ML-DFT-r2SCAN gives a (001) slab of Ca₃Pd₂Si₄ (space group C2/m) a work function of 3.35 eV.

ML-r2SCAN+rVV10 with HSE06 band edges predicts that La_Ba in Ba₂ZnN₂ (space group Ibam) (remark: further charges may be stable) has a (+/0) donor level above the valence band of 1.43 eV.

ML-DFT-r2SCAN predicts that InGaAs₂ (001) with a NbCr₂ overlayer has an interface energy E_int of 0.56 J/m2.

ML-r2SCAN+rVV10 gives monolayer α-In2Se3 (octahedral In down) on Mo(110) a W_ad (unrelaxed) of 5.16 J/m2.

ML-DFT-r2SCAN gives Li₂Y₂FeS₅ (space group P3m1) a valence-band hole effective mass of 8.7 m_e.

ML-DFT-HSE06 gives a (100) slab of Rb₃BP₂ (space group C2/c) (from the bulk band edges) an ionization potential (IP) of 2.80 eV.

an ML model of a dielectric-dependent hybrid + spin-orbit coupling predicts that β-Ga₂O₃/β-(AlₓGa₁₋ₓ)₂O₃ (x = 0.75) on β-Ga₂O₃(001) (remark: this method failed a lab check) has a conduction band offset ΔE_c (positive if lower in β-Ga₂O₃) of 1.26 eV.

ML-DFT-r2SCAN gives amorphous SiO₂/HfO₂ with a mixed-oxide dipole layer (75% B, 25% Ho) (remark: a learned potential made the glass; this method failed a lab check; the HfO2 is largely crystalline) a ΔVt of -0.215 V.

ML-DFT-HSE06 gives Sr2CoTeO6 (space group P-1) an electronic part of the relative permittivity (ε_el) of 3.81.

ML-HSE06 + spin-orbit coupling predicts that ZnₓCd₁₋ₓTe (x = 0.5)/ZnₓMg₁₋ₓTe (x = 0.4375) on InP(001) (remark: this method failed a lab check) has a valence band offset ΔE_v (positive if lower in Zn₀.₄₃₇₅Mg₀.₅₆₂₅Te) of 0.45 eV.

ML-r2SCAN+rVV10 with HSE06 band edges gives a tantalum nitride (100) contact to 1L-arsenene (remark: this method failed a lab check) an n-type Schottky barrier of 0.57 eV.

ML-DFT-HSE06 predicts that HfMo₂O₈ (space group C2/m) has a predicted VBM–CBM gap of 4.43 eV.

ML-DFT-r2SCAN gives a (101) slab of Li₂Ta₃S₆ (space group Pnma) a work function of 4.32 eV.

ML-r2SCAN+rVV10 with HSE06 band edges gives rhodium(III) oxide (100) on barium fluoride (111), coincidence cell 2 a valence band offset ΔE_v (positive if lower in BaF₂) of 4.06 eV.

ML-DFT-r2SCAN predicts that amorphous SiO₂/HfO₂ with a mixed-oxide dipole layer (75% Gd, 25% C) (remark: a learned potential made the glass; this method failed a lab check; the HfO2 is largely crystalline) has a ΔVt of -0.446 V.

ML-r2SCAN+rVV10 predicts that germanium (100) covered by ditellurium pentoxide (001) (remark: this method failed a lab check) has an interface separation energy of 1.31 J/m2.

ML-r2SCAN+rVV10 predicts that a (101̄) slab of NaBa₂AcSe₄ (space group P2/m) has a specific surface energy of 0.46 J/m2.

an ML model of a learned potential predicts that glassy Sr–Y–Si–Ta–O (24.8 at.% Sr, 6.7 at.% Y, 6.3 at.% Si, 4.2 at.% Ta and 58 at.% O) has a volumetric mass density of 4.69 g/cm^3.

ML-DFT-r2SCAN gives a (103) slab of BeZn₂P₂ (space group I4₁/amd) an ionization potential (IP) of 4.84 eV.

ML-r2SCAN+rVV10 with HSE06 band edges predicts that yttrium tantalate (001) on germanium (110), coincidence cell 2 has a valence band offset ΔE_v (positive if lower in Ge) of -4.51 eV.

ML-r2SCAN with HSE06 band edges predicts that P on Hf's site in SrHfV2O8 (space group C2/m) (in the growth that favours it most) (remark: further charges may be stable) has a formation energy ΔE_f with the Fermi level at the center of the bandgap of 0.75 eV.

ML-r2SCAN+rVV10 gives neutral v_Cd in Sr₂MgCdAs₂Se (space group P2/m) (Cd-rich chemical potentials) an E_form of 2.19 eV.

ML-DFT-r2SCAN gives paired Cu-on-La and La-on-Cu antisites in La₆Cu₂Fe (space group P2₁/c) (charge: 0) a formation energy of a close antisite pair of 1.87 eV.

ML-HSE06 + spin-orbit coupling predicts that In₀.₁₂₅Ga₀.₈₇₅As₀.₁₂₅Sb₀.₈₇₅/AlₓGa₁₋ₓSb (x = 0.1875) on GaSb(001) (remark: this method failed a lab check) has a valence band offset ΔE_v (positive if lower in Al₀.₁₈₇₅Ga₀.₈₁₂₅Sb) of 0.06 eV.